Surrogate-model predictions

Pm-3m TbHg(111) on Cmmm BiTi8O7(010) | estimated r2SCAN+rVV10 | interface separation energy: 2.05 J m⁻²
Cs(110)/Rb$_2$PtC$_2$(11$\bar{2}$0) interface | estimated r2SCAN+rVV10 (remark: this method failed a lab check: work of separation) | interface separation energy: 0.35 J m⁻²
I-4 Zr3Te(110) on P-42m AgIn5Se8(001) | estimated r2SCAN+rVV10 (remark: this method failed a lab check: work of separation) | interface separation energy: 3.2 J m⁻²
CoAsS(100)/MgAl$_2$O$_4$(100) interface | estimated r2SCAN+rVV10 | interface separation energy: 1.59 J m⁻²
ZrSiSe(001)/NbGe$_2$(10$\bar{1}$1) interface | estimated r2SCAN+rVV10 | interface separation energy: 0.95 J m⁻²
Y$_2$C$_3$(110)/FeSn(10$\bar{1}$0) interface | estimated r2SCAN+rVV10 | interface separation energy: 1.65 J m⁻²
Fm-3m CoSi2(111) on R-3m Bi(0001) | estimated r2SCAN+rVV10 | interface separation energy: 0.83 J m⁻²
NbAs(001)/PtS(101) interface | estimated r2SCAN+rVV10 (remark: this method failed a lab check: work of separation) | interface separation energy: 3.48 J m⁻²
P4/mmm TiAl(101) on I-42d AgAlTe2(101) | estimated r2SCAN+rVV10 (remark: this method failed a lab check: work of separation) | interface separation energy: 1.46 J m⁻²
Na(110)/InGaP$_2$(100) [zincblende (110)] interface | estimated r2SCAN+rVV10 (remark: this method failed a lab check: work of separation) | interface separation energy: 1.16 J m⁻²
Hf(10$\bar{1}$1)/BaZnF$_4$(010) interface | estimated r2SCAN+rVV10 (remark: this method failed a lab check: work of separation) | interface separation energy: 1.17 J m⁻²
TlInTe$_2$(110)/Th$_2$N$_2$Te(101) interface | estimated r2SCAN+rVV10 | interface separation energy: 0.73 J m⁻²
Pt$_3$Si(10$\bar{1}$)/TmMg(100) interface | estimated r2SCAN+rVV10 | interface separation energy: 4.37 J m⁻²
Im-3m Li(110) on Pnma SrGd2O4(001) | estimated r2SCAN+rVV10 (remark: this method failed a lab check: work of separation) | interface separation energy: 1.2 J m⁻²
SrO(100)/Cs$_2$PbCl$_6$(110) interface | estimated r2SCAN+rVV10 | interface separation energy: 0.56 J m⁻²
Mo$_3$Si(100)/Pb(100) interface | estimated r2SCAN+rVV10 | interface separation energy: 2.35 J m⁻²
Cmm2 V2MoO8(010) on Fm-3m PbS(110) | estimated r2SCAN+rVV10 | interface separation energy: 0.85 J m⁻²
ScNi$_2$(100)/hexagonal YSi$_2$(11$\bar{2}$0) interface | estimated r2SCAN+rVV10 | interface separation energy: 2.94 J m⁻²
P-6m2 WN(0001) on Fm-3m ThN(100) | estimated r2SCAN+rVV10 | interface separation energy: 4.83 J m⁻²
K$_3$OI(100)/AgIn$_5$Se$_8$(001) interface | estimated r2SCAN+rVV10 | interface separation energy: 0.82 J m⁻²
Ni(001) on GeO2(0001) (quartz structure) | estimated r2SCAN+rVV10 (remark: this method failed a lab check: a work of adhesion's change between two substrates) | work of interfacial separation per unit area: 0.63 J m⁻²
CoPt(100)/hexagonal La(0001) interface | estimated r2SCAN+rVV10 | interface separation energy: 4.21 J m⁻²
Pd(111) on Sn-terminated CaSnO$_3$(010) | estimated r2SCAN+rVV10 (remark: this method failed a lab check: a work of adhesion's change between two substrates) | work of interfacial separation per unit area: 1.92 J m⁻²
Pt(001) on Si-ended Mo3Si(110) (A15 structure) | estimated r2SCAN+rVV10 (remark: this method has passed no lab check, and failed one on pairs that react) | work of interfacial separation per unit area: 4.73 J m⁻²
I4/mcm CuAl2(101) on Pnma GeSe(100) | estimated r2SCAN+rVV10 (remark: this method failed a lab check: work of separation) | interface separation energy: 0.74 J m⁻²
Cu$_3$Au(111) on tetragonal zirconia-structured HfO$_2$(101) | estimated r2SCAN+rVV10 (remark: this method failed a lab check: a work of adhesion's change between two substrates) | work of interfacial separation per unit area: 0.83 J m⁻²
TiAl(110)/W$_2$B(211) interface | estimated r2SCAN+rVV10 | interface separation energy: 4.39 J m⁻²
Fm-3m TaN(100) on Pnma TiSi(210) | estimated r2SCAN+rVV10 | interface separation energy: 2.15 J m⁻²
rhombohedral LaAlO$_3$(11$\bar{2}$0)/TaRuSb(110) interface | estimated r2SCAN+rVV10 | interface separation energy: 1.52 J m⁻²
Hf$_3$Si$_2$(110)/hexagonal CdS(11$\bar{2}$0) interface | estimated r2SCAN+rVV10 (remark: this method failed a lab check: work of separation) | interface separation energy: 2.75 J m⁻²
PaN(100)/Ba$_2$ZrS$_4$(001) interface | estimated r2SCAN+rVV10 (remark: this method failed a lab check: work of separation) | interface separation energy: 1.16 J m⁻²
Pt(100)/Bi$_2$O$_2$Se(112) interface | estimated r2SCAN+rVV10 (remark: this method failed a lab check: work of separation) | interface separation energy: 2.03 J m⁻²